According to ML-r2SCAN+rVV10, non-crystalline Si₂₇.₂Al₄.₂Y₃.₈Zr₂.₆O₄₃.₆N₁₈.₇ (remark: a learned potential made the glass) has a Young's modulus of 122 GPa.
At the ML-r2SCAN+rVV10 level, amorphous Pd52Ti48 oxide (remark: a learned potential made the glass) shows a Young's modulus of 91 GPa.
At the ML-r2SCAN+rVV10 level, non-crystalline antimony-boron-tellurium (55 at.% Sb, 14 at.% B and 31 at.% Te) (remark: a learned potential made the glass) shows a Young's modulus of 28.9 GPa.
At the ML-r2SCAN+rVV10 level, amorphous Ca59Si41 oxide (remark: a learned potential made the glass) shows a Young's modulus of 73 GPa.
At the ML-DFT (r2SCAN) level, amorphous aluminum-magnesium-iron (57 at.% Al, 34 at.% Mg and 9 at.% Fe) (remark: a learned potential made the glass; the modulus is about 15% above a fully relaxed glass's) shows a Young's modulus of 73 GPa.
According to ML-DFT (r2SCAN), non-crystalline cobalt-titanium-germanium-silicon (24 at.% Co, 15 at.% Ti, 6 at.% Ge and 55 at.% Si) (remark: a learned potential made the glass; the modulus is about 15% above a fully relaxed glass's) has a Young's modulus of 153 GPa.
At the ML-r2SCAN+rVV10 level, non-crystalline zirconium-germanium-tellurium (22 at.% Zr, 63 at.% Ge and 15 at.% Te) (remark: a learned potential made the glass) shows a Young's modulus of 71 GPa.
According to ML-r2SCAN+rVV10, non-crystalline gallium-germanium-antimony-tellurium (11 at.% Ga, 17 at.% Ge, 43 at.% Sb and 29 at.% Te) (remark: a learned potential made the glass) has a Young's modulus of 33.0 GPa.
According to ML-r2SCAN+rVV10, non-crystalline Y-Ga-Pb-Ge-O (cation ratio Y:Ga:Pb:Ge = 71:14:11:4) (remark: a learned potential made the glass) has a Young's modulus of 95 GPa.
According to ML-r2SCAN+rVV10, amorphous Ta31Se27Te42 (remark: a learned potential made the glass) has a Young's modulus of 34.3 GPa.
At the ML-r2SCAN+rVV10 level, amorphous Te51Zr49 oxide (remark: a learned potential made the glass) shows a Young's modulus of 66 GPa.
According to ML-r2SCAN+rVV10, non-crystalline germanium-selenium-sulfur (17 at.% Ge, 47 at.% Se and 36 at.% S) (remark: a learned potential made the glass) has a Young's modulus of 11.6 GPa.
According to ML-r2SCAN+rVV10, amorphous Zn77In9Ga9S5 oxide (remark: a learned potential made the glass) has a Young's modulus of 92 GPa.
According to ML-r2SCAN+rVV10, non-crystalline Ge₂₄.₁Y₁₁.₉O₆₀.₂N₃.₈ (remark: a learned potential made the glass) has a Young's modulus of 88 GPa.
At the ML-r2SCAN+rVV10 level, non-crystalline Sn-Ge-Al-O (cation ratio Sn:Ge:Al = 74:19:7) (remark: a learned potential made the glass) shows a Young's modulus of 118 GPa.
At the ML-r2SCAN+rVV10 level, non-crystalline Al-Zr-La-Ge-O (cation ratio Al:Zr:La:Ge = 33:30:27:10) (remark: a learned potential made the glass) shows a Young's modulus of 109 GPa.
At the ML-DFT (r2SCAN) level, amorphous lanthanum-iron-aluminum-boron (46 at.% La, 19 at.% Fe, 15 at.% Al and 20 at.% B) (remark: a learned potential made the glass; the modulus is about 15% above a fully relaxed glass's) shows a Young's modulus of 43.0 GPa.
According to ML-DFT (r2SCAN), amorphous Fe79P7N8La6 (remark: a learned potential made the glass; the modulus is about 15% above a fully relaxed glass's) has a Young's modulus of 119 GPa.
At the ML-r2SCAN+rVV10 level, non-crystalline tungsten-silicon-selenium (45 at.% W, 16 at.% Si and 39 at.% Se) (remark: a learned potential made the glass) shows a Young's modulus of 76 GPa.
According to ML-DFT (r2SCAN), non-crystalline cobalt-boron-nitrogen (17 at.% Co, 26 at.% B and 57 at.% N) (remark: a learned potential made the glass; the modulus is about 15% above a fully relaxed glass's) has a Young's modulus of 119 GPa.
At the ML-r2SCAN+rVV10 level, non-crystalline Al-Sr-Te-Ti-O (cation ratio Al:Sr:Te:Ti = 64:20:9:7) (remark: a learned potential made the glass) shows a Young's modulus of 94 GPa.
At the ML-DFT (r2SCAN) level, amorphous tungsten-aluminum-molybdenum (59 at.% W, 29 at.% Al and 12 at.% Mo) (remark: a learned potential made the glass; the modulus is about 15% above a fully relaxed glass's) shows a Young's modulus of 200 GPa.
According to ML-r2SCAN+rVV10, non-crystalline Zr-Hf-Lu-Si-O (cation ratio Zr:Hf:Lu:Si = 57:21:14:8) (remark: a learned potential made the glass) has a Young's modulus of 132 GPa.
According to ML-r2SCAN+rVV10, non-crystalline tellurium-sulfur (29 at.% Te and 71 at.% S) (remark: a learned potential made the glass) has a Young's modulus of 13.5 GPa.
According to ML-DFT (r2SCAN), amorphous iron-tungsten-tantalum-arsenic (46 at.% Fe, 20 at.% W, 10 at.% Ta and 24 at.% As) (remark: a learned potential made the glass; the modulus is about 15% above a fully relaxed glass's) has a Young's modulus of 127 GPa.
At the ML-DFT (r2SCAN) level, amorphous iron-germanium-boron (88 at.% Fe, 9 at.% Ge and 3 at.% B) (remark: a learned potential made the glass; the modulus is about 15% above a fully relaxed glass's) shows a Young's modulus of 139 GPa.
At the ML-r2SCAN+rVV10 level, non-crystalline gallium-tellurium-selenium (6 at.% Ga, 16 at.% Te and 78 at.% Se) (remark: a learned potential made the glass) shows a Young's modulus of 14.9 GPa.
According to ML-DFT (r2SCAN), amorphous calcium-zirconium-tin (69 at.% Ca, 17 at.% Zr and 14 at.% Sn) (remark: a learned potential made the glass; the modulus is about 15% above a fully relaxed glass's) has a Young's modulus of 24.9 GPa.
At the ML-r2SCAN+rVV10 level, Al<sub>0.61</sub>Si<sub>0.23</sub>Hf<sub>0.16</sub>O<sub>0.85</sub>N<sub>0.57</sub> glass (remark: a learned potential made the glass) shows a Young's modulus of 173 GPa.
According to ML-DFT (r2SCAN), amorphous molybdenum-tungsten (88 at.% Mo and 12 at.% W) (remark: a learned potential made the glass; the modulus is about 15% above a fully relaxed glass's) has a Young's modulus of 176 GPa.
According to ML-r2SCAN+rVV10, amorphous Si91Zr9 oxynitride with 44% N (remark: a learned potential made the glass) has a Young's modulus of 145 GPa.
At the ML-r2SCAN+rVV10 level, amorphous Si83Pb17 oxide (remark: a learned potential made the glass) shows a Young's modulus of 53 GPa.